* O3Pt2B2N3 (I4/mmm, #139): ML-DFT-r2SCAN Drude plasma frequency 3.4 eV
* W5Sb4 (I4/m, #87): ML-DFT-r2SCAN Drude plasma frequency 3.2 eV
* Zr2Co4Sn3C3 (C2/c): ML-DFT-r2SCAN Drude plasma frequency 2.2 eV
* Ca2U2Al3Si2Ni2 (P-3m1, #164): ML-DFT-r2SCAN Drude plasma frequency 1.8 eV
* Y2MgMnIn7Ga (Pbcm, #57): ML-DFT-r2SCAN Drude plasma frequency 3.5 eV
* Lu3P3Pd2Pt (Pnma): ML-DFT-r2SCAN Drude plasma frequency 1.8 eV
* Nb8Rh7Al15 (Imm2): ML-DFT-r2SCAN Drude plasma frequency 2.1 eV
* Y2CuGa2 (C2/m, #12): ML-DFT-r2SCAN Drude plasma frequency 2.8 eV
* Zr4Fe2In5 (Cmme, #67): ML-DFT-r2SCAN Drude plasma frequency 2.8 eV
* ScPd6Pt (P4/mmm): ML-DFT-r2SCAN Drude plasma frequency 4.3 eV
* Sr3TcO6 (P21/c): ML-DFT-r2SCAN Drude plasma frequency 0.3 eV
* Mg2Ti3N2 (P6_3/mmc, #194): ML-DFT-r2SCAN Drude plasma frequency 3.0 eV